Estimated by a model fitted to DFT

Calculations on the nearest-neighbour pair of H at an interstitial site and one Cl atom in an interstitial position in θ-Al2O3 with ML-predicted HSE06 (remark: shallow levels aren't counted) yield a position of the 0/-2 level above the VBM of 5.14 eV.

With ML-estimated HSE06, we obtain for C on Hf's site next to interstitial Li in monoclinic HfO2 an energy released by the reaction C_Hf(-4) + Li_i(+1) → C_Hf–Li_i(-3) of 2.8 eV.